Surrogate-model predictions

Calculations on Pnnm PtGe2(010) on P63/mmc Be(10-11) with ML-predicted r²SCAN+rVV10 yield a work of interfacial separation of 2.21 J m⁻².
With ML-predicted r²SCAN+rVV10, we obtain for trigonal MgO2H2(0001) on hexagonal cadmium selenide (0001)A a work of interfacial separation of 0.28 J m⁻².
With ML-predicted r²SCAN+rVV10, we obtain for cubic germanium(100) on cubic magnesium stannide (110) a work of interfacial separation of 1.49 J m⁻².
Calculations on trigonal tantalum hemicarbide (0001) on rhombohedral yttrium oxyfluoride (0001) with ML-predicted r²SCAN+rVV10 (remark: this method failed a lab check: work of separation) yield a work of interfacial separation of 0.69 J m⁻².
With ML-predicted r²SCAN+rVV10, we obtain for tetragonal titanium aluminide (101) on tetragonal copper dialuminide (110) a work of interfacial separation of 3.14 J m⁻².
Calculations on tantalum nitride (10-11) [P-6m2] on cubic Ti3InN(100) with ML-predicted r²SCAN+rVV10 yield a work of interfacial separation of 3.77 J m⁻².
Calculations on cubic palladium(110) on monoclinic SrBiO3(010) with ML-predicted r²SCAN+rVV10 (remark: this method failed a lab check: work of separation) yield a work of interfacial separation of 1.8 J m⁻².
Calculations on cubic Ba3SnO(110) on cubic sodium chloride (100) with ML-predicted r²SCAN+rVV10 (remark: this method failed a lab check: work of separation) yield a work of interfacial separation of 0.29 J m⁻².